Estimates, from a fitted model

Columns: ML-estimated workfunction [eV]; ML-estimated Young's modulus [GPa]; ML-estimated enthalpy of formation from the elements [eV/atom]
Zn1.59Sn0.41N2, 4.62, 183, -0.09
YMg4Pt2, 3.64, 89, -0.75
Zn<sub>1.4</sub>Sn<sub>0.6</sub>N<sub>2</sub>, 4.70, 184, -0.13
Bi2O4Zn, 5.09, 74, -1.36
Cr<sub>4</sub>SiSe<sub>3</sub>, 4.58, 95, -0.47
NaSrSF, 3.85, 73, -2.71
AlSnTe, 4.80, 41.3, -0.37
Nb<sub>2</sub>Te<sub>4</sub>Sn (P2<sub>1</sub>/c), 4.45, 76, -0.54
Sm0.98Tb0.02, 2.78, 48.9, -0.04
CsFe<sub>2</sub>P<sub>2</sub>, 1.55, 88, -0.57
CrSiTe, 4.54, 82, -0.21
SnAs<sub>2</sub>S<sub>6</sub> (R3), 5.15, 33.0, -0.24
In4S3 (Pnnm), 4.30, 49.9, -0.52
SrZn<sub>4</sub>S<sub>5</sub>, 4.94, 78, -1.28
SiBi<sub>1.69</sub>Sb<sub>0.31</sub>Te<sub>4</sub>, 5.06, 46.2, -0.20
La<sub>3</sub>S<sub>7</sub>, 4.35, 91, -2.00